Estimates, from a fitted model

Columns: ML-estimated C11 [GPa]; ML-estimated heat conductivity [W/(m K)]
Mg$_{3}$Ti$_{3}$CuO$_{10}$: 270, 3.34
K$_{3}$Sc$_{2}$Br$_{9}$: 30.0, 0.79
Ba$_{0.99}$Hg$_{0.01}$O$_{2}$H$_{2}$ (P$\bar{3}$m1): 68, 3.35
KTl6Mo3ICl18: 25.3, 0.54
Mo$_{3}$N$_{7}$: 383, 34.1
Zn3In2As4: 101, 2.55
YbGa$_{3}$: 123, 29.9
Al$_{2}$PdO$_{4}$: 327, 10.7
HfC$_{2}$: 419, 28.1
Nd3PO7 (Fm-3m): 218, 1.59
MnPt$_{2}$O$_{4}$ (Fd$\bar{3}$m): 251, 7.2
Cu3Pd0.02N0.95Br0.05: 221, 4.33
Al4NdSr6IO13: 136, 1.36
Zn$_{0.5}$Hg$_{0.5}$O: 131, 4.12
Ta3Nb2: 261, 49.5
Tb$_{2}$Ti$_{0.5}$Sn$_{1.5}$O$_{7}$: 312, 1.81
NaZrS$_{2}$ (R$\bar{3}$c): 124, 10.8
KNaMoO$_{4}$: 67, 2.06
DyHCl4: 44.1, 1.17
CsBaF$_{3}$: 66, 1.55
Ni$_{0.2}$Pd$_{0.8}$: 233, 78
Ti$_{0.24}$V$_{0.76}$ (Im$\bar{3}$m): 183, 18.1
Ti$_{0.92}$Co$_{0.08}$B$_{1.97}$ (P6/mmm): 634, 75
LiYCl$_{4}$: 43.6, 1.43
Zn$_{2}$O: 119, 8.3
LiBrO$_{3}$: 67, 1.43
Si$_{3}$Ga$_{5}$: 106, 22.3
CsRbBr2: 33.0, 0.93
Al$_{0.8}$Cu$_{0.2}$Co$_{6.12}$W$_{0.88}$: 298, 18.2
GdBi$_{0.05}$Sb$_{0.95}$: 144, 3.27
W3S7: 237, 77
Li$_{3}$Mg$_{6}$As$_{4}$P: 98, 3.96